Calculated results with some random noise added

formula  symmetry  case  theory  remark  result
hexagonal La<sub>2</sub>O<sub>3</sub>  -  vacancy-N pair (V<sub>O</sub>–N<sub>O</sub>)  approximate HSE  a level of N_O–v_O may be missing  transition level ε(2-/3-) measured from the VBM 5.15 eV
4H-SiC  P63mc  B on C's site next to vanadium (V, which isn't a vacancy) on Si's site  approximate HSE  at or just beyond a band edge in HSE06  transition level ε(+/0) measured down from the CBM 2.99 eV
Si  -  Cl-Sb pair (Cl<sub>i</sub>–Sb<sub>Si</sub>)  approximate HSE  Sb_Si–Cl_i(+2) is lower with its parts further apart  complex binding energy (Sb<sub>Si</sub><sup>•</sup> + Cl<sub>i</sub><sup>•</sup> → (Sb<sub>Si</sub>-Cl<sub>i</sub>)<sup>••</sup>, positive if bound) -0.18 eV
cuprite (Cu<sub>2</sub>O)  -  Cl-Cl pair (Cl<sub>O</sub>–Cl<sub>O</sub>)  approximate HSE  -  transition level ε(0/-) measured from the VBM 0.89 eV
monoclinic HfO<sub>2</sub>  P2<sub>1</sub>/c, #14  Si-In pair (Si<sub>Hf</sub>–In<sub>Hf</sub>)  approximate HSE  -  complex binding energy (In<sub>Hf</sub>′ + Si<sub>Hf</sub><sup>×</sup> → (In<sub>Hf</sub>-Si<sub>Hf</sub>)′, positive if bound) 0.81 eV
ZnO  -  Cl-Cl pair (Cl<sub>O</sub>–Cl<sub>O</sub>)  approximate HSE  -  complex binding energy (neutral defects, positive if bound) -0.46 eV
AlN  -  Li-Ge pair (Li<sub>Al</sub>–Ge<sub>Al</sub>)  approximate HSE  -  transition level ε(+/0) measured from the VBM 0.71 eV
α-Al<sub>2</sub>O<sub>3</sub>  R-3c, #167  vacancy-vacancy pair (V<sub>O</sub>–V<sub>O</sub>)  approximate HSE  -  transition level ε(0/-) measured from the VBM 6.75 eV
ordered Hf<sub>0.5</sub>Zr<sub>0.5</sub>O<sub>2</sub>  Pc, #7  H-C pair (H<sub>i</sub>–C<sub>O</sub>), an ordered alloy  approximate HSE  -  transition level ε(+/-) measured from the VBM 3.3 eV
β-Si<sub>3</sub>N<sub>4</sub>  -  Si-Mg pair (Si<sub>N</sub>–Mg<sub>Si</sub>)  approximate HSE  -  transition level ε(-/2-) measured from the VBM 4.62 eV
GaN  -  Mn-As pair (Mn<sub>Ga</sub>–As<sub>N</sub>)  approximate HSE  -  complex binding energy (neutral defects, positive if bound) 1.08 eV
β-Ga<sub>2</sub>O<sub>3</sub>  C2/m, #12  O-Sn pair (O<sub>i</sub>–Sn<sub>Ga</sub>)  approximate HSE  -  complex binding energy (Sn<sub>Ga</sub><sup>•</sup> + O<sub>i</sub>′′ → (Sn<sub>Ga</sub>-O<sub>i</sub>)′, positive if bound) 1.43 eV